| compound | theory | remark | energy of formation ΔEf [eV/atom] |
|---|---|---|---|
| amorphous Hf82Fe10Ta8 oxide | ML-r2SCAN+rVV10 | a learned potential made the glass | -3.5 |
| amorphous Sn53Mg24W16As7 oxide | ML-r2SCAN+rVV10 | a learned potential made the glass | -2.1 |